Estimates, from a fitted model

ML-estimated Young's modulus [GPa]:
Ta0.6V0.4C: 503
ordered TiSn0.5Si0.5: 164
Ru2Tm2C3 (C2/m, monoclinic): 192
CuMn: 128
Ti0.96Hf0.04N: 461
CeSc4C4: 150
TaSi4Fe2: 315
TaSiB2: 392